Estimates, from a fitted model

For each compound: ML-estimated enthalpy of formation from the elements [eV/atom]; ML-estimated volume per atom [Å³]; ML-estimated Debye temperature [K]
LuGe3: -0.48 19.00 290
copper(II) hexafluorosilicate: -2.85 11.67 364
SrH₂O₂: -2.01 11.96 337
K₄Zn₂Mo₅O₁₆: -2.09 16.24 306
Gd3SbO7: -3.24 13.53 438
RbBrF₂: -1.82 21.8 168
Cr₂Ni: 0.03 11.69 509
GeO: -1.41 15.04 380
Na₃In₂ (space group R3̄m, no. 166): -0.16 27.6 207
Cd2TeO3F2: -1.70 14.43 255
BaS₀.₂O₀.₈: -2.76 23.8 243
NbAl₀.₅₁Cu₁.₄₉: -0.22 14.17 391
PbSe6: -0.10 27.3 150
lutetium(III) telluride: -1.47 32.6 184
Ag₄Se₅O₈: -0.53 15.62 189
PtFe₂: -0.15 13.63 290
strontium nitride: -0.70 22.8 292
Sr(BH4)2: -0.36 10.14 368
Mo₈Se₅: -0.33 17.67 276
Si23Pr6: -0.38 19.32 411
Zr3IrN: -1.21 16.74 334
KF₃: -1.51 15.73 228
KSbBO3F3: -2.46 14.33 301
Cu₅Ni: -0.01 11.63 362
Sb5I7: -0.26 39.5 119
Tm₁.₈In₀.₂S₃: -2.15 22.8 271
TlZnAg₂F₇: -1.81 14.21 225
potassium hexachlorohafnate: -2.27 27.8 179
Mo₂H₈O: -0.12 8.03 400
NaH2BrO: -1.36 15.35 257
SrLiHg: -0.39 28.0 164